1. Ti3CrCu2 (space group #65): ML-DFT (r2SCAN) magnitude of the spin polarisation P at the Fermi energy 12.1 %